About these data: all values are estimated by a machine-learned model of the named method and are neither calculated nor measured. Some random noise has been added.

For Fe(110) on PtCoO2(11-20) (delafossite structure) with 1.3e15 B atoms per square centimetre trapped beneath the film (remark: this method has passed no lab check, and failed one on pairs that react), the ML-estimated r2SCAN+rVV10 relaxed adhesion energy (work per area to split the interface, minimized over which surface keeps the impurity) is 3.5 J/m2.
Estimated relaxed work of separation (impurity left on the energetically preferred surface) for an overlayer of Ir(111) on polar orthorhombic hafnia-type HfO2(110) with 0.82 ML of Cl at the buried interface (remark: this method failed a lab check: a work of adhesion's change between two substrates) (ML-estimated r2SCAN+rVV10): 1.2 J/m².
Next is the Ru_i defect at the interface of LaRh2 on SiGe(001) (remark: an idealized interface), where ML-estimated r2SCAN puts the segregation energy (final minus initial energy as the dopant leaves the semiconductor interior for the best interface site) at -2.7 eV.
Within ML-estimated HSE06, the binding energy (drop in energy from two distant neutral defects to one neutral pair) for a complex of F substituting for C and Cl substituting for C at nearest-neighbour separation in diamond comes to about 6.37 eV.
Result for S at an interstitial site in the first coordination shell of C occupying one O site in Sc2O3, ML-estimated HSE06 level, association energy (energy released on pairing, with all species neutral): 3.4 eV.
[ML-estimated r2SCAN+rVV10] The interfacial work of separation (both surfaces relaxed, impurity retained by the one that binds it more strongly) for Pt(111)/Ga2O3(100) (β-gallia structure) with S at a dose of 7.6e14 cm^-2 between film and substrate (remark: this method failed a lab check: a work of adhesion's change between two substrates) is 0.4 J/m2.
The ML-estimated r2SCAN result for the relaxed film-substrate work of separation of a layer of Al(111) on a substrate of HfSi2(101) (C49 structure) with F impurities at 6.7e14 cm⁻² sandwiched between them (remark: not checked against measurements) is about 0.89 J/m².
For a system consisting of the nearest-neighbour pair of Hf at a site normally held by Zr and substitutional Sb on the O site in monoclinic ZrO2, the ML-estimated HSE06 neutral-pair binding energy (positive when the pair is more stable than its separate neutral parts) is about -0.2 eV.
Q: What is the ML-estimated r2SCAN segregation energy (minimum dopant energy over interface sites minus its energy within the semiconductor) for one S atom in place of a host Si atom at the TaN/Si(111) interface (remark: an idealized interface)? A: -0.8 eV.
As for H occupying one As site with Li at an interstitial site as its nearest neighbour in zinc-blende AlAs, the binding energy (neutral pair relative to its separate neutral parts, positive if bound) with ML-estimated HSE06 comes out at 1.3 eV.
With ML-estimated HSE06, the pairwise binding energy for the Cr_i defect immediately neighbouring the Fe_La substitutional defect in hexagonal La2O3 (remark: all defects neutral) is about 4.0 eV.
The entry for one Ru atom in an interstitial position bound to the vacancy-centred NV cluster in germanium records the ML-estimated HSE06 incremental binding energy (separate cluster and interstitial minus the combined complex, all neutral) as 3.59 eV.
Property: impurity-modified work of separation; system: RuAl(110) on MoB(112) (α-MoB structure) with 1.0e15 Cl atoms per square centimetre between them (remark: not checked against measurements); ML-estimated r2SCAN value: about 0.8 J/m2.
In the ML-estimated HSE06 description of the nearest-neighbour pair of one S atom in an interstitial position and Hf occupying one Ge site in Ge (Fd-3m), the neutral-pair binding energy is about 1.8 eV.
As for the Pd_i defect and the S_i defect side by side in zircon, ZrSiO4, the binding energy (energy released when two neutral defects form a neutral pair) with ML-estimated HSE06 comes out at 3.41 eV.
The segregation energy (energy change on moving the dopant from inside the semiconductor to its most stable interface site) obtained with ML-estimated r2SCAN for a substitutional Te atom at the Si(001) face beneath a layer of amorphous Mg0.8Al0.2O1.1 (remark: an idealized interface; a learned potential made the glass) is -0.4 eV.
This section concerns Ge occupying one Si site located at the Si(110)/Pt boundary (remark: an idealized interface), whose best-site segregation energy in ML-estimated r2SCAN is -0.09 eV.
